{"formula": "In0.6875Al0.3125As0.8125P0.1875–GaAs heterointerface, (001) orientation, at the in-plane lattice constant of GaP", "xc": "ML-HSE06 + SOC", "remark": "this method failed a lab check", "electron barrier from the first layer into the second [eV]": 0.4}